Estimates for ideal, clean interfaces

ML-predicted r2SCAN+rVV10 run on TiAl3 (101)/V5Si3 (100) interface finished: work of separation W_sep = 3.63 J m⁻²